Surrogate-model predictions

Calculations on one Co atom in an interstitial position in the first coordination shell of P on the Si sublattice in silicon with ML-estimated HSE06 (remark: shallow levels aren't counted) yield a +1/0 charge-state transition energy above the VBM of 0.85 eV.

Calculations on an Au atom occupying a Si site paired with Mo at a Si site in 4H-SiC with ML-HSE06 (remark: shallow levels aren't counted) yield a +1/0 charge-state transition energy above the VBM of 0.87 eV.